1. NiAl(110)/corundum-structured Al₂O₃(0001) interface: ML-r2SCAN+rVV10 (remark: this method failed a lab check) Young–Dupré contact angle 110 °
2. Sb(0001)/VSi₂(0001) interface: ML-r2SCAN+rVV10 (remark: this method failed a lab check) Young–Dupré contact angle 0 °
3. Cd(0001)/LaOCl(001) interface: ML-r2SCAN+rVV10 (remark: this method failed a lab check) Young–Dupré contact angle 110 °
4. Au(111) on Ta2C(0001) (anti-CdI2 structure): ML-r2SCAN+rVV10 (remark: this method failed a lab check) Young–Dupré contact angle 0 °
5. TiN(001)/O-terminated PdCoO₂(0001) interface: ML-r2SCAN+rVV10 (remark: this method failed a lab check) Young–Dupré contact angle 47 °
6. Zn(0001)/Sr-terminated SrHfO₃(101) interface: ML-r2SCAN+rVV10 (remark: this method failed a lab check) Young–Dupré contact angle 60 °
7. La(111)/C-terminated MoC(0001) interface: ML-r2SCAN+rVV10 (remark: this method failed a lab check) Young–Dupré contact angle 0 °
8. Pb(001)/Nb₂C(0001) interface: ML-r2SCAN+rVV10 (remark: this method failed a lab check) Young–Dupré contact angle 0 °
9. CoAl(110) on SnO2(101) (rutile structure): ML-r2SCAN+rVV10 (remark: this method failed a lab check) Young–Dupré contact angle 93 °
10. Ni(111)/RuB₂(210) interface: ML-r2SCAN+rVV10 (remark: this method failed a lab check) Young–Dupré contact angle 53 °
11. RuAl(110)/Sn-terminated Ti₂SnC(0001) interface: ML-r2SCAN+rVV10 (remark: this method failed a lab check) Young–Dupré contact angle 82 °
12. Mg(0001)/MgTiO₃(0001) interface: ML-r2SCAN+rVV10 (remark: this method failed a lab check) Young–Dupré contact angle 59 °